Estimated by a model fitted to DFT

With ML-DFT-HSE06, we obtain for the (V_Hf–K_Hf) defect complex in ferroelectric orthorhombic HfO₂ (remark: shallow levels aren't counted) a charge-state transition level (2-/3-) referenced to the VBM of 1.98 eV.